Machine-learning estimates, not calculations

Formula, Theory, Remark, Ideal work of separation [J m-2]
PtSi(101) [Pnma] covered by W₂B(101) [I4/mcm], ML-r²SCAN+rVV10, -, 3.92
K₃As(0001) [P6₃/mmc] covered by CdBr₂(0001) [P6₃mc], ML-r²SCAN+rVV10, -, 0.32
Mo(110) [Im3̄m] covered by YSi₂(001) [I4₁/amd], ML-r²SCAN+rVV10, -, 4.03
Pt3Sn(111) on Nb2C(0001) (anti-CdI2 structure), ML-r²SCAN+rVV10, "this method has passed no lab check, and failed one on pairs that react", 4.78